In place of calculations or measurements, all entries below give a machine-learned model's estimate of what the named method would yield. Some random noise has been added.

ML-estimated r²SCAN+rVV10 predicts the interfacial work of separation for V (110) on Zr-terminated 211 MAX-structured Zr2SnC (0001) with Mg at 0.56 monolayer coverage where the two meet (remark: this method has passed no lab check, and failed one on pairs that react) to be 2.4 J/m2.
If you need the impurity-modified work of separation for Al (111) deposited over 2.8 atoms of O per square nanometre on fluorite-structured SrF2 (110) (remark: this method failed a lab check: a work of adhesion's change between two substrates), ML-estimated r²SCAN+rVV10 gives 0.5 J/m2.
Density functional theory with ML-estimated r²SCAN+rVV10 puts the film-substrate work of separation (including relaxation, with the impurity remaining on the surface where it is more stable) for an overlayer of NiAl (110) on rutile-structured MgF2 (100) with Ti impurities at 7.9e14 cm⁻² at the buried interface (remark: this method failed a lab check: a work of adhesion's change between two substrates) at 1.0 J/m2.
The ML-estimated r²SCAN+rVV10 result for the separation energy per unit area (after relaxation, impurity kept on the side that minimizes the energy) of Co (0001)/CrB-structured VB (111) with H at an areal density of 7.2 nm^-2 between film and substrate (remark: this method has passed no lab check, and failed one on pairs that react) is 3.7 J/m2.
